Approximate values from a learned model for real and hypothetical materials

Calculations on Na in Ag at 450 K with ML-r2SCAN yield a grain boundary segregation free energy of -0.28 eV.
Calculations on Se dissolved in Ti at 600 K with ML-r2SCAN yield a grain boundary segregation free energy of -0.59 eV.
With ML-r2SCAN, we obtain for Ca dissolved in Cu at 500 K a grain boundary segregation free energy of -1.39 eV.
With ML-r2SCAN, we obtain for Ta dissolved in W at 500 K a grain boundary segregation free energy of -0.23 eV.
Calculations on Ir dissolved in Pt at 700 K with ML-r2SCAN yield a grain boundary segregation free energy of 0.05 eV.
With ML-r2SCAN, we obtain for K dissolved in Ru at 900 K a grain boundary segregation free energy of -1.68 eV.
Calculations on Pb dissolved in Au at 400 K with ML-r2SCAN yield a grain boundary segregation free energy of -0.51 eV.
Calculations on H in W at 400 K with ML-r2SCAN yield a grain boundary segregation free energy of -1.47 eV.
With ML-r2SCAN, we obtain for Cd dissolved in Cu at 500 K a grain boundary segregation free energy of -0.51 eV.
With ML-r2SCAN, we obtain for Au dissolved in Pt at 450 K a grain boundary segregation free energy of -0.18 eV.
Calculations on Cd-doped hcp-Co at 600 K with ML-r2SCAN yield a grain boundary segregation free energy of -0.59 eV.
With ML-r2SCAN, we obtain for Cd dissolved in Cu at 450 K a grain boundary segregation free energy of -0.52 eV.
With ML-r2SCAN, we obtain for As dissolved in Rh at 550 K a grain boundary segregation free energy of -0.88 eV.
Calculations on In dissolved in Cu at 450 K with ML-r2SCAN yield a grain boundary segregation free energy of -0.57 eV.
With ML-r2SCAN, we obtain for Sr dissolved in Pt at 400 K a grain boundary segregation free energy of -1.56 eV.
With ML-r2SCAN, we obtain for In in Ir at 800 K a grain boundary segregation free energy of -0.78 eV.